These calculated values have been blurred a little, so none is exact.

Approximate r2SCAN puts the activation energy for diffusion for the gold–vacancy pair moving on the titanium sublattice in Ti (titanium) (P6_3/mmc, hcp) at about 3.5 eV.
The activation energy for diffusion that approximate r2SCAN assigns to the niobium–vacancy pair moving on the ruthenium sublattice in Ru (elemental ruthenium) is about 5.51 eV.
Entry for the silicon–vacancy pair moving on the cobalt sublattice in Co (cobalt metal) (P6_3/mmc, hcp): approximate r2SCAN activation energy for diffusion = about 2.6 eV.
According to approximate r2SCAN, the activation energy for diffusion for the tantalum–vacancy pair moving on the iridium sublattice in Ir (iridium) equals 4.28 eV.
Turning to the aluminum–vacancy pair moving on the platinum sublattice in Pt (platinum), the approximate r2SCAN activation energy for diffusion amounts to about 1.72 eV.
Next is Pd migration by the vacancy mechanism in Co (P63/mmc, hcp, on Co's site, paired with a vacancy of Co), where approximate r2SCAN puts the activation energy for diffusion at about 2.43 eV.
The activation energy for diffusion that approximate r2SCAN assigns to the ruthenium–vacancy pair moving on the tungsten sublattice in W (wolfram) is about 5.1 eV.
Here the activation energy for diffusion for the nickel–vacancy pair moving on the gold sublattice in Au (gold) (remark: 2 of the search's elastic bands or relaxations gave no result, which could hide a lower path) is given by approximate r2SCAN as about 1.42 eV.
Result for the zinc–vacancy pair moving on the tungsten sublattice in W (wolfram), approximate r2SCAN level, activation energy for diffusion: 5.81 eV.
In the case of the manganese–vacancy pair moving on the platinum sublattice in Pt (platinum) (remark: In r2SCAN the guest polarises the host, so that the supercell has 16 Bohr magnetons at the lowest form, and 8 at the saddle), the activation energy for diffusion from approximate r2SCAN is about 2.30 eV.
Our approximate r2SCAN estimate of the activation energy for diffusion for the tin–vacancy pair moving on the tungsten sublattice in W (wolfram) is 5.22 eV.
The approximate r2SCAN data give the activation energy for diffusion for the zinc–vacancy pair moving on the cobalt sublattice in Co (cobalt metal) (P6_3/mmc, hcp) as about 2.07 eV.
[approximate r2SCAN] The activation energy for diffusion for Mn migration by the vacancy mechanism in Co (P63/mmc, hcp, on Co's site, paired with a vacancy of Co) is 2.2 eV.
